Estimates for ideal, clean interfaces

Task: estimate the surrogate r²SCAN+rVV10 result for Fm-3m ThSe(100) deposited on Fm-3m Pt(100).
Answer: W_sep 4 J/m2

Q: What does surrogate r²SCAN+rVV10 give for Fm-3m CdO(100) deposited on I4/mmm Sr2TiO4(001)?
A: The W_sep is 1 J/m2.

Task: estimate the surrogate r²SCAN+rVV10 result for P4/nmm LaOBr(001) deposited on R3m GeTe(11-20).
Answer: W_sep 0.3 J/m2

Task: estimate the surrogate r²SCAN+rVV10 result for Pm-3m ScAl3(100) deposited on Pnma FeB(210).
Answer: W_sep 3.2 J/m2

Q: What does surrogate r²SCAN+rVV10 give for P4/nmm InBi(001) deposited on I4/mcm Ta5Si3(211)?
A: The W_sep is 2 J/m2.

Task: estimate the surrogate r²SCAN+rVV10 result for Pm-3m PrCd(100) deposited on Im-3m V(110).
Answer: W_sep 2.9 J/m2

Q: What does surrogate r²SCAN+rVV10 give for R-3m Bi(01-15) deposited on P6/mmm YSi2(11-20)?
A: The W_sep is 0.7 J/m2.

Q: What does surrogate r²SCAN+rVV10 give for I4/mcm Mo5Si3(110) deposited on Cmc2_1 Zn2PN3(100) (remark: this method failed a lab check: work of separation)?
A: The W_sep is 1.9 J/m2.

Task: estimate the surrogate r²SCAN+rVV10 result for Cmcm Zr3AlN(021) deposited on F-43m ZnSe(110) (remark: this method failed a lab check: work of separation).
Answer: W_sep 1.9 J/m2

Q: What does surrogate r²SCAN+rVV10 give for Fm-3m HoS(100) deposited on Fd-3m YIr2(111)?
A: The W_sep is 2.2 J/m2.

Task: estimate the surrogate r²SCAN+rVV10 result for I4/mcm Zr2Si(001) deposited on Pmc2_1 ScAlN2(010) [wurtzite (10-10)] (remark: this method failed a lab check: work of separation).
Answer: W_sep 2.2 J/m2

Q: What does surrogate r²SCAN+rVV10 give for Fm-3m Pd(100) on Pm-3m MgAg(100)?
A: The W_sep is 3.6 J/m2.

Q: What does surrogate r²SCAN+rVV10 give for P-4m2 CdZnTe2(001) [zincblende (100)] on I4/mmm Sr3Ti2O7(001)?
A: The W_sep is 0.6 J/m2.

Task: estimate the surrogate r²SCAN+rVV10 result for Pm-3n W(110) deposited on P6_3/mcm Zr5Ge3(10-10).
Answer: W_sep 4.2 J/m2

Task: estimate the surrogate r²SCAN+rVV10 result for Im-3m K(111) deposited on Cmcm Fe3Al2Si4(010).
Answer: W_sep 1.2 J/m2

Q: What does surrogate r²SCAN+rVV10 give for P4/nmm BaHCl(001) deposited on I4/mmm K2MgH4(001)?
A: The W_sep is 0.2 J/m2.

Q: What does surrogate r²SCAN+rVV10 give for Ga(010) deposited on LaScO3(001) (orthorhombic perovskite type) (remark: this method failed a lab check: a work of adhesion's change between two substrates)?
A: The W_sep is 1.1 J/m2.

Task: estimate the surrogate r²SCAN+rVV10 result for Pnma GeS(100) deposited on C2/c CaGa4O7(20-1).
Answer: W_sep 1 J/m2

Task: estimate the surrogate r²SCAN+rVV10 result for Pm-3m NdCd(100) deposited on P6/mmm LaGa2(10-12).
Answer: W_sep 2.3 J/m2

Task: estimate the surrogate r²SCAN+rVV10 result for Fm-3m NdS(100) deposited on I-42d CuGaSe2(110) (remark: this method failed a lab check: work of separation).
Answer: W_sep 1 J/m2

Q: What does surrogate r²SCAN+rVV10 give for P-42_1c Pd4S(100) deposited on Fm-3m Rb2Se(110) (remark: this method failed a lab check: work of separation)?
A: The W_sep is 1.1 J/m2.

Q: What does surrogate r²SCAN+rVV10 give for Pnma Ni3B(011) on P63/mmc Ru(10-11)?
A: The W_sep is 4.8 J/m2.

Task: estimate the surrogate r²SCAN+rVV10 result for Au(001) deposited on CdF2(111) (fluorite type) (remark: this method failed a lab check: a work of adhesion's change between two substrates).
Answer: W_sep 0.6 J/m2

Task: estimate the surrogate r²SCAN+rVV10 result for Fm-3m Ag(111) deposited on P2_1/c Bi2O3(010) (remark: this method failed a lab check: work of separation).
Answer: W_sep 0.5 J/m2

Q: What does surrogate r²SCAN+rVV10 give for P6_3/mmc Sm(0001) deposited on R-3m ScAlCO(01-12) (remark: this method failed a lab check: work of separation)?
A: The W_sep is 1.8 J/m2.

Task: estimate the surrogate r²SCAN+rVV10 result for Ir(001) deposited on TiSi(001) (FeB type) (remark: this method has passed no lab check, and failed one on pairs that react).
Answer: W_sep 4.9 J/m2

Q: What does surrogate r²SCAN+rVV10 give for P6_3/mcm Sc5Ge3(10-10) deposited on Cmcm YSi(001)?
A: The W_sep is 2.1 J/m2.

Q: What does surrogate r²SCAN+rVV10 give for I4/mmm Pt2Si(101) on P63/m Nb3Se4(11-20)?
A: The W_sep is 1.2 J/m2.

Q: What does surrogate r²SCAN+rVV10 give for Fm-3m Mg2Si(110) deposited on R3c BiAlO3(11-20)?
A: The W_sep is 2.3 J/m2.

Task: estimate the surrogate r²SCAN+rVV10 result for P6/mmm HfB2(10-11) on P-62m TaN(10-11).
Answer: W_sep 3.5 J/m2

Q: What does surrogate r²SCAN+rVV10 give for P4_2/mmc PtS(112) deposited on Fd-3m C(100)?
A: The W_sep is 2.2 J/m2.

Q: What does surrogate r²SCAN+rVV10 give for P6_3/mmc Hf2S(10-12) deposited on Fm-3m CoSi2(111)?
A: The W_sep is 3.6 J/m2.